Estimates, from a fitted model

Each compound, then its ML-estimated formation enthalpy [eV per atom]
Ba2Sb is -1.0
Tb2V2O7 is -3.2
HfAl2.32Zn0.68 is -0.43
Ta0.24Nb5.76Na5O is -0.16
V6NiO16 is -2.2
Cu(GaO2)2 is -1.9
Ho2RuS4O13 is -2.1
Ag3SeCl is -0.30
LaRb2Cl5 is -2.5
Y2C2O7 is -2.8
La3Tb is -0.05
CaFeGeH2O5 is -1.9
CaH2S2 is -1.1
I41/amd CeSiS4 is -1.6
Pa-3 Ru0.9Zr0.1S1.92 is -0.75
CsCoS3 is -0.79
Ag2FeSnSe4 is -0.31
Cu4Nb is 0.02
C2/m CrCd2O5 is -1.6
K2Ti3S7 is -1.5
Hf2Sb is -0.65
GeNiO3 is -1.7
Nb4GaF12 is -2.9
Cd21B25 is 0.04
Nb6BiBrO16 is -2.6
Sr2Ta6Te2O21 is -2.8
Zr2Pb is -0.46
Na5SbO5 is -1.8
Rb2SiCl6 is -1.9
PrSb3O3F6 is -2.7
Cs2AgLaCl6 is -2.2
Pd3Ga is -0.51